Estimates, from a fitted model

Columns: ML-estimated optical dielectric constant; ML-estimated Young's modulus [GPa]; ML-estimated compression modulus [GPa]
MnCr2Se4 (Fd-3m), 8.7 70 73
GaBr (gallium monobromide), 6.0 27 18.3
Lu2Fe2NiF14, 2.25 76 46.7
KNi0.5Cu0.5F3, 2.34 90 67
KYb2MgSbP2, 8.7 62 43.4
YAg3Br6, 3.97 20 22.4
SiGe2O6, 2.74 90 53
LiTaSnO5, 3.99 180 128
Sn2Sb2Se5, 22.3 48 40.6
Rb3Na2F5, 1.92 45 34.4
Cs3NaAlF7, 2.06 39 32.0
SiGe0.05C0.95 (#186), 6.6 420 212
CsHgS2Br11, 4.73 16 12.1
Ca3.68Sr0.32GdB3O10, 3.05 120 108
Ba0.03Ca0.97F2 (Fm-3m), 2.05 100 81
Mn5O20Re2Sm6, 5.9 150 150